Surrogate-model predictions

{"formula": "Pt (111)/berlinite-structured AlPO4 (10−12)", "xc": "estimated r2SCAN+rVV10", "remark": "this method failed a lab check: a work of adhesion's change between two substrates", "work of separation [J/m²]": 0.72}
{"formula": "MgAl2O4 (110) (Fd-3m)/CaIn2P2 (10-10) (P63/mmc) interface", "xc": "estimated r2SCAN+rVV10", "work of separation [J/m²]": 0.69}
{"formula": "Pt (110) (Fm-3m)/Na2S (110) (Fm-3m) interface", "xc": "estimated r2SCAN+rVV10", "remark": "this method failed a lab check: work of separation", "work of separation [J/m²]": 1.59}
{"formula": "Cmcm VB(010) on P63/mmc LaSeF(10-10)", "xc": "estimated r2SCAN+rVV10", "remark": "this method failed a lab check: work of separation", "work of separation [J/m²]": 0.9}
{"formula": "Pnnm CaBr2(010) on F-43m GaP(110)", "xc": "estimated r2SCAN+rVV10", "work of separation [J/m²]": 0.33}
{"formula": "HfSi2 (010) (Cmcm)/Fe2O3 (01-12) (R-3c) interface", "xc": "estimated r2SCAN+rVV10", "remark": "this method failed a lab check: work of separation", "work of separation [J/m²]": 2.84}
{"formula": "Mo (111) (Im-3m)/NbGe2 (0001) (P6222) interface", "xc": "estimated r2SCAN+rVV10", "work of separation [J/m²]": 3.89}
{"formula": "P31c Si3N4(10-10) on C2/c BiO2(100)", "xc": "estimated r2SCAN+rVV10", "work of separation [J/m²]": 1.9}